ML-r2SCAN+rVV10 with HSE06 band edges predicts that Al(111)/Bi$_2$O$_2$Se(101) (remark: this method failed a lab check) has an n-type Schottky barrier height of -0.58 eV. ML-HSE06 predicts that Li$_6$Cu$_9$P$_8$O$_{32}$ (space group P-1) has a high-frequency dielectric constant of 3.03. ML-r2SCAN+rVV10 predicts that the (0001) surface of Cr2Ga3P (space group P-3m1) has a vacuum work function of 4.46 eV. ML-r2SCAN+U gives Na2AsO2Au (space group P-1) a predicted energy band gap of 1.18 eV. ML-r2SCAN+rVV10 gives PdCoO$_2$(01-12)/CdSiAs$_2$(110) (remark: this method failed a lab check) a separation work of 1.32 J m⁻². ML-r2SCAN predicts that an amorphous SiO$_2$–HfO$_2$ dielectric stack whose Pr–Y–O interlayer contains 10.9×10¹⁴ cations per square centimetre (50% Pr and 50% Y) (remark: a learned potential made the glass; this method failed a lab check; the HfO2 is largely crystalline) has a ΔV$_{th}$ of -0.525 V. ML-r2SCAN gives Er3FeSi3 (space group C2/m, monoclinic) a ħω_p of 1.50 eV. ML-r2SCAN+rVV10 with HSE06 band edges predicts that the VN(100)/SnSe$_2$ monolayer junction (remark: this method failed a lab check) has an n-type Schottky barrier height of 0.04 eV.